Estimated by a model fitted to DFT

Crystal  Method  Remark  Interfacial work of separation [J m⁻²]
film of trigonal PdTe$_{2}$(0001) on cubic MgO(100)  surrogate r2SCAN+rVV10  this method failed a lab check: work of separation  0.4
film of orthorhombic LaGaO$_{3}$(110) on orthorhombic PdF$_{4}$(010)  surrogate r2SCAN+rVV10  -  2.3
film of orthorhombic WP$_{2}$(010) on orthorhombic Ag$_{3}$Sn(001)  surrogate r2SCAN+rVV10  -  1.3
film of orthorhombic YScO$_{3}$(100) on cubic InSb(110)  surrogate r2SCAN+rVV10  -  0.6
film of hexagonal Re(0001) on tetragonal BaMoO$_{4}$(101)  surrogate r2SCAN+rVV10  this method failed a lab check: work of separation  0.8
film of hexagonal MoN(11-20) on cubic ThRh$_{3}$(110)  surrogate r2SCAN+rVV10  -  4
film of orthorhombic GaO$_{2}$H(100) on trigonal Te(10-10)  surrogate r2SCAN+rVV10  -  0.3
Fm-3m NaBr(100) on Pnma Sr2Si(001)  surrogate r2SCAN+rVV10  -  0.5
Y(0001) on V-ended V2AlC(0001) (211 MAX structure)  surrogate r2SCAN+rVV10  this method has passed no lab check, and failed one on pairs that react  3.2
film of cubic ZrO$_{2}$(111) on monoclinic SrBiO$_{3}$(011)  surrogate r2SCAN+rVV10  -  0.9
film of tetragonal AuI(001) on rhombohedral CuGaO$_{2}$(01-12)  surrogate r2SCAN+rVV10  -  0.3
film of cubic AlP(110) on cubic Sr$_{3}$BiN(110)  surrogate r2SCAN+rVV10  -  0.9
film of orthorhombic IrSi(011) on trigonal PtTe$_{2}$(0001)  surrogate r2SCAN+rVV10  -  1
cubic Tl₂PtCl₆ (100)/trigonal GaPO₄ (101̄2)  surrogate r2SCAN+rVV10  -  0.3
P63/mmc InGaO3(11-20) on I-42d AgGaS2(101)  surrogate r2SCAN+rVV10  -  1.1
film of hexagonal Tm(0001) on trigonal BaMg$_{2}$Sb$_{2}$(0001)  surrogate r2SCAN+rVV10  this method failed a lab check: work of separation  1.5
P4mm PbTiO3(100) on P-4m2 InGaAs2(100) [zincblende (110)]  surrogate r2SCAN+rVV10  -  0.7
Pm-3m TmMg(110) on P-3m1 Ti2O(01-11)  surrogate r2SCAN+rVV10  -  2.5
film of cubic TbMg(100) on cubic HoHg(100)  surrogate r2SCAN+rVV10  -  2.9
Fm-3m ThN(111) on I4/mcm CuAl2(110)  surrogate r2SCAN+rVV10  -  2.9
R-3m SnSb2Te4(0001) on P63mc CdS(0001)B  surrogate r2SCAN+rVV10  -  0.3
Ni(111) on MoO2(−101) (tugarinovite structure)  surrogate r2SCAN+rVV10  this method has passed no lab check, and failed one on pairs that react  1.8
Pm-3m ScPt(110) on Pbam Y4C5(010)  surrogate r2SCAN+rVV10  -  2.5
Pnma YFeO3(110) on R-3c GaF3(01-12)  surrogate r2SCAN+rVV10  -  1.6